These calculated values have been blurred a little, so none is exact.

As for tetragonal Y$_{2}$BiO$_{2}$ (001) on cubic MgRh$_{2}$O$_{4}$ (100) (remark: this method failed a lab check: work of separation), the ideal work of separation with approximate r²SCAN+rVV10 comes out at 3.14 J/m2.
Question: For the Al-doped a-Ti$_{0.33}$(Si,Ge)0.67/Si$_{0.5}$Ge$_{0.5}$ contact (sample 3, dopant on Ge site 6 of the film, next to 3 Ti, 1 Ge and 2 Si), what is the electron barrier height shift in approximate r²SCAN (Ansatz, unrelaxed, k points: 2)? Answer: 0.17 eV.
Note that the approximate r²SCAN+rVV10 ideal work of separation for Fm-3m TaN(100) on F-43m BAs(100) (remark: this method failed a lab check: work of separation) is about 2.5 J/m2.
We consider AgMg(110) on TiN(110) (rock salt structure), for which the approximate r²SCAN+rVV10 ideal work of separation is 2.08 J/m2.
At the approximate HSE06 hybrid DFT level, the metastable (2-/3-) triple acceptor level below the conduction band for As on Si's site next to Mg on Si's site in alpha-quartz SiO2 (P3221) (remark: As_Si–Mg_Si(-3) has rearranged away from the named sites; the host may rearrange around As_Si–Mg_Si(-3); As_Si–Mg_Si(-3) may not be converged) is about 1.96 eV.
According to approximate r²SCAN+rVV10 with HSE06 band edges, the band offset VBM(film) − VBM(substrate) for trigonal CaMg$_{2}$As$_{2}$ (0001)/HfO$_{2}$ (010) [Pbca] equals 4.15 eV.
With the approximate HSE06 hybrid DFT functional, the binding energy of the complex (> 0 is attractive) for neutral pair from neutral constituents for the N–N complex (N$_{O}$–N$_{O}$) in hafnon (HfSiO$_{4}$) works out to 0.9 eV.
Property: segregation energy from bulk In$_{0.5}$Ga$_{0.5}$As; system: Sn substituting for Al, Ga or In at the In$_{0.5}$Al$_{0.5}$As/In$_{0.5}$Ga$_{0.5}$As(001) interface (1.44×10¹⁴ per cm²); approximate HSE06 hybrid DFT value: 0.10 eV.
Next is P-4m2 HgCdTe2(112) [zincblende (110)] on R-3m RbSmSe2(10-14) (remark: 4f levels left out), where approximate r²SCAN+rVV10 with HSE06 band edges puts the band offset VBM(film) − VBM(substrate) at about 0.46 eV.
